Surrogate-model predictions

Crystal, Space group, System, Theory, Remark, Result
sapphire (aluminum oxide), -, lanthanum on the aluminum site paired with fluorine in an interstitial position (La_Al–F_i), ML-estimated HSE, -, Eb (positive = bound) for La_Al• + F_i• ⇌ (La_Al–F_i)•• 0.76 eV
monoclinic HfO2, P21/c, Mo on Hf's site next to Sn on Hf's site, estimated HSE, shallow levels aren't counted, trap level Et − Ev (2-/0) 4.49 eV
SiC, F-43m, "vanadium migration by the interstitial mechanism, 3C, charge +3", ML-predicted r²SCAN, -, migration barrier 2.89 eV
silicon-I, -, substitutional oxygen impurity paired with nitrogen in an interstitial position (O_Si–N_i), ML-HSE, -, Eb (positive = bound) for neutral pair from neutral constituents 2.39 eV
wurtzite gallium nitride, P6_3mc, fluorine on the nitrogen site paired with niobium on the gallium site (F_N–Nb_Ga), ML-estimated HSE, -, Eb (positive = bound) for neutral pair from neutral constituents 0.91 eV